Approximate values from a learned model.

Formula & Symmetry & System & Theory & Remark & Result \\
\hline
Ac$_{2}$YScS$_{6}$ & P2$_{1}$/c, monoclinic & - & ML-r²SCAN & - & Debye temperature from the first moment of the phonon density of states 345 K \\
Fm-3m PtIn2(111) on Ia-3 AgSbF6(110) & - & - & ML-r²SCAN+rVV10 with HSE06 band edges & this method failed a lab check & Φ$_{Bp}$ 2.6 eV \\
Nb4NiAu & I422 & - & ML-r²SCAN & - & transverse wave speed c$_{T}$ 2.6 km/s \\
YBr4 & C2/m & - & ML-r²SCAN+rVV10 & - & E$_{coh}$ 3.7 eV/atom \\
RbTl$_{2}$Cl$_{7}$ & Cmmm, orthorhombic & - & ML-r²SCAN shifted to the HSE06 gap & - & refractive index for 589 nm light polarised parallel to the c-axis 2.1 \\
Cs$_{2}$Zr$_{2}$O$_{5}$ & Pnna, orthorhombic & - & ML-r²SCAN & - & Poisson ratio 0.31 \\
Mg$_{6}$NiMnO$_{8}$ & Pmmm, orthorhombic & - & ML-r²SCAN+U & - & gap to the next-higher conduction band in the same spin channel 0.2 eV \\
MgHgSi$_{2}$P$_{4}$ & I-4, tetragonal & - & ML-r²SCAN & - & largest longitudinal piezoelectric charge coefficient 2 pC/N \\
Hf2TiSn2 & P4/mbm & - & ML-r²SCAN & - & elastic stiffness constant C$_{44}$ 83 GPa \\
Ga$_{3}$SbTe$_{2}$ & I4/mmm, tetragonal & - & ML-r²SCAN+rVV10 & - & predicted E$_{g}$ (with SOC) 0.0 eV \\
NdCo3(AlO3)4 & R32 & - & ML-r²SCAN & - & abs(d$_{h}$) 0.2 pC/N \\
BaGeSe$_{2}$ & Pmc2$_{1}$, orthorhombic & - & ML-r²SCAN+rVV10 and r²SCAN & - & largest longitudinal piezoelectric charge coefficient 5 pC/N \\
SnZrO$_{3}$(010) slab & Cm, monoclinic & from the bulk band edges & ML-HSE06 & - & electron affinity (EA) 2.3 eV \\
cubic ScSb(100)/monoclinic PbTi$_{3}$O$_{7}$(001) & - & - & ML-r²SCAN+rVV10 with HSE06 band edges & this method failed a lab check & Φ$_{Bp}$ 2.8 eV \\
CaZn$_{2}$AsN & Cmcm, orthorhombic & - & ML-r²SCAN shifted to the HSE06 gap & - & refractive index for 589 nm light polarised parallel to the c-axis 3.6 \\
tychite (Na$_{6}$Mg$_{2}$(CO$_{3}$)$_{4}$(SO$_{4}$)) & - & - & ML-r²SCAN shifted to the HSE06 gap & - & maximum theoretical PV efficiency for a 0.5-micrometer-thick absorber (direct absorption only) 0 % \\
BaSrAg$_{2}$Cu$_{2}$ & P-3m1, trigonal & - & ML-r²SCAN & - & product of resistivity and mean free path 21 ×10⁻¹⁶ Ω m² \\
Sc3Rh4Al8 & Fm-3m & - & ML-r²SCAN & - & interband part of Im ε(ω) at a photon energy of 2 eV 14 \\
BaMoO$_{4}$(100) slab & I4$_{1}$/amd, tetragonal & - & ML-r²SCAN & - & predicted electronic band gap of the surface 4.1 eV \\
Cr$_{2}$Zn$_{9}$Al$_{3}$ & P-3m1, trigonal & - & ML-r²SCAN & - & largest sphere-integrated spin magnetic moment 2.6 Bohr magnetons \\
Rb$_{2}$Te$_{3}$ & Cmc2$_{1}$, orthorhombic & T/K = 300 & ML-r²SCAN+rVV10 & - & lattice thermal conductivity along the c axis 0.6 W/m·K \\
Mn$_{2}$CuBi$_{2}$ & P-6m2, hexagonal & - & ML-r²SCAN & - & interband part of Im ε(ω) at a photon energy of 0.75 eV 41 \\
NiPdP & P-62m & - & ML-r²SCAN & - & elastic stiffness constant C$_{44}$ 39 GPa \\
La$_{4}$NiMn$_{3}$O$_{12}$ & P-1, triclinic & - & ML-r²SCAN+U & - & magnetisation μ$_{0M}$ 0.64 T \\